Neural-network predictions for materials that may not exist

When orthorhombic NiY2SiO6 (Pna21) is calculated with ML-r²SCAN+U, the hole effective mass mh* is 9.0 m₀. When monoclinic VSrSi2O6 (C2/c) is calculated with ML-r²SCAN+U, the hole effective mass mh* is 21.4 m₀. When LiAgSe (Pnma) is calculated with ML-r2SCAN, the hole effective mass mh* is 0.57 m₀. We ran ML-r²SCAN+rVV10 on monoclinic MgSr2H6 (P2/m) and found that its hole effective mass mh* is 0.94 m₀. We ran ML-r2SCAN on trigonal AgLiSiH6 (P-31c) and found that its hole effective mass mh* is 0.73 m₀. When triclinic SrGeP2 (P-1) is calculated with ML-r2SCAN, the hole effective mass mh* is 0.95 m₀. We ran ML-r²SCAN+rVV10 on trigonal K2CsBr3 (P-3m1) and found that its hole effective mass mh* is 3.5 m₀. When monoclinic BiIn3Te6 (P21/m) is calculated with ML-r²SCAN+rVV10, the hole effective mass mh* is 0.55 m₀. When orthorhombic Mo2CaO4 (Pnma) is calculated with ML-r²SCAN+U, the hole effective mass mh* is 7.2 m₀. When monoclinic V4TmKO12 (C2/c) is calculated with ML-r2SCAN, the hole effective mass mh* is 11.7 m₀. When monoclinic O16H10PN6NaS6 (P21/c) is calculated with ML-r²SCAN+rVV10, the hole effective mass mh* is 21.3 m₀. When rhombohedral Si3PoS8 (R-3m) is calculated with ML-r²SCAN+rVV10, the hole effective mass mh* is 0.97 m₀.